Estimates, from a fitted model

For each compound: ML-estimated band gap energy [eV]; ML-estimated bulk modulus [gigapascals]
CoH6Te2O8 | 3.4 33
AlCuSiSe4 | 2.7 52
Rb3OsN7 | 2.0 23
V2SCl2O11 | 2.8 23
Ho7LiS11 | 2.6 78
TlIn0.97Ga0.03Se2 | 1.3 25
CsAg | 2.3 9
Nb1.6Ta0.4O5 | 3.4 130
Ba2Zn0.75Mg0.25S3 | 3.3 49
MgNa0.05Ag0.95Sb | 0.55 52
Sm1.8Nd0.2O3 | 4.9 140
TlP (thallium phosphide) | 0.41 55
Ca0.8Fe0.2O2 | 2.0 90
CrGe3P3 | 0.56 67
Zn0.2Cu0.8PdF6 | 2.1 37
InNaHgGeS4 | 2.5 31
Hf2ON2 (#194) | 3.1 220
Bi0.5Sb1.5S3 | 1.4 33
Al0.5In0.5N | 2.9 170
Ga2SiBaSe6 | 2.8 40
Li3.92Ga1.08TeO6 | 4.7 90
Na0.1K0.9AsSe2 | 1.9 16
Sr2As2Ge | 0.79 48
Nd2.7Bi0.3Ba0.5SiS7 | 2.3 62